Rough figures, taken from calculations and perturbed at random

compound & case & theory & result \\
\hline
ferroelectric orthorhombic hafnia & complex formed by a Sc dopant on a Hf site and a N dopant on an O site & approximate HSE06 hybrid DFT & (+2/+1) thermodynamic transition level above the valence band edge 1.99 eV \\
wurtzite gallium nitride & complex formed by a Fe dopant on a Ga site and a Be dopant on a Ga site & approximate HSE06 hybrid DFT & association energy (energy cost of separating the pair) for Be(Ga) (q = 0) + Fe(Ga) (q = 0) + h⁺ → (Be(Ga)-Fe(Ga)) (q = +1) 0.12 eV \\
m-zirconium dioxide & complex formed by an O interstitial and a Cl dopant on an O site & approximate HSE06 hybrid DFT & (-1/-2) thermodynamic transition level above the valence band edge 4.84 eV \\
bulk 2H-molybdenum disulphide & Zn interstitial migration, neutral charge state & approximate HSE06 hybrid DFT & barrier to migration along the (0 0 1) plane 0.53 eV \\